Estimated by a model fitted to DFT

At the ML-estimated HSE level, the C–F complex (C_O–Fᵢ) in rutile GeO₂ (remark: shallow levels aren't counted) shows an E_c − ε(−/2−) of 0.37 eV.
According to ML-HSE, the Sn–vacancy complex (Sn_Al–V_Al) in corundum (Al₂O₃) (remark: shallow levels aren't counted) has an E_c − ε(2−/4−) of 1.17 eV.
At the surrogate HSE level, the Be–Te complex (Be_Hf–Te_O) in monoclinic ordered Hf₀.₅Zr₀.₅O₂ (space group Pc) (ordered alloy) (remark: shallow levels aren't counted) shows an E_c − ε(4+/2+) of 3.83 eV.
At the ML-HSE level, the In–Sc complex (In_Si–Sc_C) in 4H-SiC (space group P6₃mc) (remark: shallow levels aren't counted) shows an E_c − ε(−/2−) of 0.54 eV.
At the surrogate HSE level, the P–vacancy complex (P_Hf–V_O) in monoclinic HfO₂ (space group P2₁/c) (remark: shallow levels aren't counted) shows an E_c − ε(3−/4−) of 0.34 eV.
According to ML-estimated HSE, interstitial F next to interstitial Li in bixbyite In2O3 (space group Ia-3) (remark: shallow levels aren't counted) has an E_c − ε(+/0) of 2.05 eV.
According to estimated HSE, the Cl–Mg complex (Cl_C–Mg_C) in cubic diamond (C) (remark: shallow levels aren't counted) has an E_c − ε(2+/+) of 4.3 eV.
At the ML-estimated HSE level, F on O's site next to N on O's site in wurtzite ZnO (space group P63mc) (remark: shallow levels aren't counted) shows an E_c − ε(4+/+) of 2.49 eV.